Neural-network predictions for known or invented materials (not calculations).

Q: What does ML-DFT-r2SCAN give for MgBe2Te3 in No. 9 (at 300 K)?
A: The isotopically pure lattice thermal conductivity is 18 W/(m K).

Task: estimate the ML-DFT-r2SCAN result for the (111) facet of Sc5Ir6 in No. 65.
Answer: work function 3.9 eV

Q: What does ML-r²SCAN+rVV10 with HSE06 band edges give for monolayer SnO on a Zn (0001) electrode (remark: this method failed a lab check)?
A: The electron barrier is 1.6 eV.

Q: What does ML-DFT-r2SCAN give for V_{In} (q = 0) in In2TeO6 (indium tellurate) in No. 58 (In-rich)?
A: The formation energy is 10.0 eV.

Q: What does ML-DFT-r2SCAN give for the (22-1) facet of Li2W2O7 (lithium ditungstate) in No. 5?
A: The surface energy is 0.6 J/m2.

Q: What does ML-DFT-r2SCAN give for ZnGaPS in R3m (remark: without LO-TO splitting)?
A: The highest zone-center phonon frequency is 378 cm-1.

Task: estimate the ML-DFT-HSE06 result for FeCoCu3AgF11 in No. 1.
Answer: predicted band gap 0.4 eV

Task: estimate the ML-DFT-r2SCAN result for non-crystalline AlSiTiOx (Al:Si:Ti = 50:41:9) (remark: a learned potential made the glass).
Answer: formation energy -3.0 eV/atom

Task: estimate the ML-r²SCAN+rVV10 result for Sr(OH)2 in P-3m1.
Answer: hole mass 2.4 m_e

Q: What does ML-r²SCAN+rVV10 with HSE06 band edges give for the cubic La2Hf2O7 (110)/cubic PbS (100) heterointerface, lattice match 2?
A: The valence offset (film less substrate) is -2.6 eV.

Task: estimate the ML-HSE06 + SOC result for ZnSeTe (68.75% Te)/Hg0.5Zn0.5S0.3125Se0.6875 (substrate: GaSb(001)) (remark: this method failed a lab check).
Answer: hole barrier from the first layer into the second 0.3 eV

Q: What does ML-DFT-r2SCAN give for AuNi3 in No. 194?
A: The phonon-limited resistivity at 300 K is 6 μΩ cm.

Task: estimate the ML-HSE06 + SOC result for Al0.5Ga0.5As0.25Sb0.75/InP (substrate: GaSb(001)) (remark: this method failed a lab check).
Answer: electron barrier from the first layer into the second -0.7 eV

Task: estimate the ML-DFT-HSE06 result for C16H14BrNO4 in No. 4.
Answer: predicted band gap 3.9 eV

Q: What does ML-DFT-HSE06 give for O_{i} in CaSn(BO3)2 in No. 148 (remark: further charges may be stable)?
A: The transition level above valence band (+1/0) is 0.9 eV.

Task: estimate the ML-r²SCAN+U result for VPd3S6 in Cmmm.
Answer: shear modulus 31 GPa